Learned estimates of DFT results for possibly hypothetical materials.

With ML-HSE06, we obtain for RhScBi2O6 in P2_1/c a high-frequency relative permittivity of 6.46.
Calculations on the interface of GaAs0.4375P0.5625 with AlAs on a (001) InP substrate with ML-HSE06 + spin-orbit coupling (remark: this method failed a lab check) yield a valence band lineup (GaAs0.4375P0.5625 measured from AlAs) of 0.47 eV.
With ML-r²SCAN+rVV10, we obtain for CaMg2Bi2 (0001) covered by NbIr (101) (remark: this method failed a lab check) a work of separation W_sep of 1.93 J m-2.
With ML-r²SCAN with HSE06 band edges, we obtain for Si (110) with a PdSn3 overlayer (remark: this method failed a lab check) a Schottky barrier height for electrons of 0.69 eV.
With ML-r2SCAN, we obtain for the (010) surface of NiSi2C3 in Imm2 a vacuum work function of 5.05 eV.
Calculations on the Ti3AlC (100)/BaO (100) interface with ML-r²SCAN+rVV10 with HSE06 band edges (remark: this method failed a lab check) yield a Schottky barrier height for electrons of 0.07 eV.
Calculations on the (010) surface of Sr4PtTi2O10 in Cmce (from the bulk band edges) with ML-HSE06 yield a VBM depth below vacuum of 4.40 eV.
Calculations on the (001) surface of La2FeO4 in I4/mmm with ML-r2SCAN yield a surface energy σ of 0.97 J m-2.
With ML-r2SCAN, we obtain for Fe2PdLa in R-3m a plasma frequency of 2.79 eV.
With ML-r²SCAN+rVV10 with HSE06 band edges, we obtain for P63/mmc MoSe2(0001) on Pmc21 AlInN2(100) [wurtzite (11-20)] a valence band lineup (MoSe2 measured from AlInN2) of 0.37 eV.
Calculations on the rhombohedral BaTiO3 (11-20)/K2PtCl4 (111) interface with ML-r²SCAN+rVV10 with HSE06 band edges yield a valence band lineup (BaTiO3 measured from K2PtCl4) of -0.30 eV.
Calculations on the (010) surface of Mn7TiSr2Te4S8 in Fdd2 (from the bulk band edges) with ML-HSE06 yield a VBM depth below vacuum of 5.61 eV.
With ML-r²SCAN+rVV10, we obtain for Ga27S39Se34 glass (remark: a learned potential made the glass) a Young's modulus of 24.0 GPa.
With ML-r²SCAN, quasi-harmonic to first order, we obtain for Rh5Co in P4/mmm a direction-averaged linear expansion coefficient αL(300 K) computed with the r2SCAN functional of 9.3 ppm/°C.
With ML-r²SCAN+rVV10, we obtain for a neutral P vacancy in Cs7GeP7S15 in P1 (P-rich) an E_form of 1.06 eV.
With ML-r2SCAN, we obtain for the (101) surface of InAu2Ag3 in Fddd a vacuum work function of 4.49 eV.